Rough figures, taken from calculations and perturbed at random

With approximate HSE06, we obtain for the Ge_Si-Ti_Si complex in β-Si3N4 (remark: Ge_Si–Ti_Si(-3) has rearranged away from the named sites; some electrons of Ge_Si–Ti_Si(-3) may be the host's own) a -1/-3 level, VBM-referenced of 5.25 eV.

Calculations on substitutional oxygen on the nitrogen sublattice next to the gallium vacancy in wurtzite GaN with approximate HSE06 yield a position of the +1/0 level above the VBM of 0.57 eV.

Calculations on N replacing a Si atom next to a Sn_Si substitution in silicon with approximate HSE06 yield a location of ε(+1/0) above the valence band edge of 0.27 eV.

Calculations on C on O's site next to La on Hf's site in monoclinic HfO2 with approximate HSE06 yield a position of the -1/-2 level above the VBM of 3.96 eV.